C1 O1 V2 (C2/m, no. 12) by ML-r²SCAN -> ρ_calc 5.6 g cm⁻³
Ga6 Mn2 Nd2 O19 Sr3 (C2/c, no. 15) by ML-r2SCAN+U+rVV10 -> ρ_calc 6.0 g cm⁻³
Ge1 Mg1 N4 Sc2 (P1, no. 1) by ML-HSE06 -> ρ_calc 4.2 g cm⁻³
Cd1 P1 Sb1 Sr2 (Cmc2₁, no. 36) by ML-r²SCAN -> ρ_calc 4.8 g cm⁻³
terbium titanium oxide (Tb₂TiO₅) (Pnma, no. 62) by ML-r2SCAN+rVV10 -> ρ_calc 7.0 g cm⁻³
Ba2Zn8SbP11 (Pnnn) by ML-r2SCAN+rVV10 -> ρ_calc 4.6 g cm⁻³
F7 O1 Sb1 Te1 (P2₁, no. 4) by ML-HSE06 -> ρ_calc 4.1 g cm⁻³
vanadium lead carbide (V₃PbC₂) (P6₃/mmc, no. 194) by ML-r²SCAN -> ρ_calc 8.4 g cm⁻³